Within ML-r2SCANh, Gd3In5O12 in P-1 is found to have a total (electronic + ionic) dielectric constant of 15.4.